# Neural-network predictions for known or invented materials (not calculations)

Q: What does ML-r²SCAN+U give for Cr1 F6 Na1 Rb2 in P-3m1?
A: The valence-band hole effective mass is 42 mₑ.

Q: What does ML-r²SCAN+rVV10 give for the strontium (001)/CuAl2-type dinickel boride (101) interface (remark: this method failed a lab check)?
A: The work of interfacial separation per unit area is 2.3 J m-2.